# Machine-learning estimates for known or invented materials (not calculations)

crystal	space group	functional	remark	result
Ca2NiH4	C2/c	ML-r2SCAN	without LO-TO splitting	top zone-centre optical mode 1547 1/cm
Cs3ScSe3 (0 0 1) surface	C2/m	ML-r2SCAN	-	γ_surf 0.2 J/m2